Approximate values: calculated results with some random noise added.

For the interface segregation energy with respect to a bulk-like site in Si0.5Ge0.5 of Sb incorporated on Ge or Si sites at the boundary between the Si0.5Ge0.5 layer and the underlying Si(001) (1.69×10¹⁴ per cm²) (remark: the alloy is an ordered stand-in), approximate r2SCAN meta-GGA yields about -0.07 eV.
When S in place of P at the interface of In0.5Al0.5P on In0.5Ga0.5P(001) (1.55×10¹⁴ per cm²) is treated with approximate r2SCAN meta-GGA, the interface segregation energy with respect to a bulk-like site in In0.5Al0.5P is -0.1 eV.
What does approximate HSE06 hybrid DFT give for the solute segregation energy ΔE_seg referenced to a bulk-like site in Si of indium occupying Ge or Si lattice sites at the interface of germanium on (111)-oriented silicon (1.95×10¹⁴ per cm²)? -0.42 eV.
We report the approximate r2SCAN meta-GGA solute segregation energy ΔE_seg referenced to a bulk-like site in Si for Bi in place of Ge or Si at the interface of Si0.75Ge0.25 on Si(001) (0.84×10¹⁴ per cm²) (remark: the alloy is an ordered stand-in) as 0.00 eV.
When Sb substituting for Ge or Si at the interface of Ge grown on Si0.25Ge0.75(001) (0.79×10¹⁴ per cm²) (remark: the alloy is an ordered stand-in) is treated with approximate r2SCAN meta-GGA, the solute segregation energy ΔE_seg referenced to a bulk-like site in Ge is 0.02 eV.
Approximate r2SCAN meta-GGA predicts the interface segregation energy with respect to a bulk-like site in Si0.5Ge0.5 for P in place of Ge or Si at the interface of Si0.5Ge0.5 on Si(111) (1.95×10¹⁴ per cm²) (remark: the alloy is an ordered stand-in) to be about -0.07 eV.
The approximate r2SCAN meta-GGA data give the solute segregation energy ΔE_seg referenced to a bulk-like site in Ge for Li_i at the Ge/Si(110) heterointerface (0.8×10¹⁴ per cm²) as about -0.06 eV.
The predicted interface segregation energy with respect to a bulk-like site in Si0.75Ge0.25 for H as an interstitial at the interface of Si0.75Ge0.25 on Si(110) (0.6×10¹⁴ per cm²) (remark: the alloy is an ordered stand-in), using approximate r2SCAN meta-GGA, is 0.0 eV.
This section concerns Cu in an interfacial interstitial site of the Si-on-Si0.75Ge0.25(001) heterostructure (0.83×10¹⁴ per cm²) (remark: the alloy is an ordered stand-in), whose interface segregation energy with respect to a bulk-like site in Si0.75Ge0.25 in approximate r2SCAN meta-GGA is about -0.05 eV.
In the case of Be substituting for Al or Ga at the Al0.25Ga0.75As/GaAs(001) interface (1.56×10¹⁴ per cm²), the interface segregation energy with respect to a bulk-like site in Al0.25Ga0.75As from approximate HSE06 hybrid DFT is -0.06 eV.
The table lists the approximate HSE06 hybrid DFT solute segregation energy ΔE_seg referenced to a bulk-like site in Si for H as an interstitial at the interface of Si0.75Ge0.25 on Si(001) (1.69×10¹⁴ per cm²) (remark: the alloy is an ordered stand-in) as about -0.03 eV.
